Machine-learning estimates, not calculations

## HfZrO4 in Pc, Al on Hf's site next to Si on Zr's site, an ordered alloy
estimated DFT-HSE06 results
remark: shallow levels aren't counted
transition level above valence band (-1/-3): 5.26 eV

## h-boron nitride, Lu-Al pair (Lu_B–Al_B)
estimated DFT-HSE06 results
remark: shallow levels aren't counted
transition level above valence band (0/-1): 4.72 eV

## monoclinic zirconia, O-Mg pair (O_i–Mg_Zr)
ML-predicted DFT-HSE06 results
remark: shallow levels aren't counted
transition level above valence band (0/-2): 1.75 eV

## monoclinic hafnium oxide, W-I pair (W_Hf–I_O)
ML-predicted DFT-HSE06 results
remark: shallow levels aren't counted
transition level above valence band (+3/+2): 2.49 eV

## hexagonal lanthanum oxide, Sc-Al pair (Sc_La–Al_La)
ML-predicted DFT-HSE06 results
remark: shallow levels aren't counted
transition level above valence band (+1/0): 0.67 eV

## zinc-blende InP in F-43m, Na on In's site next to Se on P's site
estimated DFT-HSE06 results
remark: shallow levels aren't counted
transition level above valence band (0/-1): 0.12 eV

## beta-gallium oxide, pair made of vanadium in an interstitial position and a Be-on-Ga substitution
ML-predicted DFT-HSE06 results
remark: shallow levels aren't counted
transition level above valence band (+1/0): 3.76 eV

## cubic yttrium oxide, N-Hf pair (N_i–Hf_Y)
ML-DFT-HSE06 results
remark: shallow levels aren't counted
transition level above valence band (-1/-2): 4.12 eV

## wurtzite aluminum nitride, O-H pair (O_i–H_i)
ML-predicted DFT-HSE06 results
remark: shallow levels aren't counted
transition level above valence band (-1/-3): 4.78 eV

## θ-alumina, Ta-Ta pair (Ta_Al–Ta_Al)
ML-estimated DFT-HSE06 results
remark: shallow levels aren't counted
transition level above valence band (+3/+2): 3.18 eV

## rutile tin dioxide in P42/mnm, tetragonal, Nb-C pair (Nb_Sn–C_O)
ML-estimated DFT-HSE06 results
remark: shallow levels aren't counted
transition level above valence band (+3/0): 2.16 eV

## silicon-I, Ni-N pair (Ni_i–N_i)
ML-estimated DFT-HSE06 results
remark: shallow levels aren't counted
transition level above valence band (0/-1): 0.76 eV

## rhombohedral perovskite lanthanum aluminate, Si-K pair (Si_La–K_Al)
estimated DFT-HSE06 results
remark: shallow levels aren't counted
transition level above valence band (0/-1): 1.5 eV

## 4H-silicon carbide, Fe-O pair (Fe_i–O_C)
ML-predicted DFT-HSE06 results
remark: shallow levels aren't counted
transition level above valence band (+3/+2): 0.38 eV

## HfSiO4 in I41/amd, Ba on Si's site next to Ti on Hf's site
ML-predicted DFT-HSE06 results
remark: shallow levels aren't counted
transition level above valence band (0/-1): 2.26 eV

## diamond-cubic Ge in Fd-3m, Zn on Ge's site next to Zn on Ge's site
ML-DFT-HSE06 results
remark: shallow levels aren't counted
transition level above valence band (-2/-3): 0.49 eV

## wurtzite gallium nitride in P63mc, hexagonal, N-Be pair (N_i–Be_Ga)
surrogate DFT-HSE06 results
remark: shallow levels aren't counted
transition level above valence band (+2/+1): 0.87 eV

## beta-silicon nitride in P63/m, hexagonal, Si-Re pair (Si_N–Re_Si)
surrogate DFT-HSE06 results
remark: shallow levels aren't counted
transition level above valence band (0/-1): 3.64 eV

## anatase TiO2 in I41/amd, S on O's site next to interstitial Ni
estimated DFT-HSE06 results
remark: shallow levels aren't counted
transition level above valence band (+4/+2): 2 eV

## IGZO in P2/m, monoclinic, P-As pair (P_Zn–As_Zn), ordered alloy structure
estimated DFT-HSE06 results
remark: shallow levels aren't counted
transition level above valence band (+5/+4): 0.89 eV

## B1 magnesium oxide, K-I pair (K_i–I_O)
ML-predicted DFT-HSE06 results
remark: shallow levels aren't counted
transition level above valence band (+3/+2): 0.14 eV

## α-quartz silica, Y-As pair (Y_Si–As_Si)
surrogate DFT-HSE06 results
remark: shallow levels aren't counted
transition level above valence band (+2/+1): 0.18 eV

## diamond (carbon), O-Zr pair (O_i–Zr_C)
estimated DFT-HSE06 results
remark: shallow levels aren't counted
transition level above valence band (+1/0): 1.37 eV